Output of a DFT surrogate (not calculations).

Formula  Symmetry  System  Theory  Valence band maximum below the vacuum level [eV]
Mg19P2N10Te  P63/mmc  (10-10) surface, from the bulk band edges  ML-HSE  4.65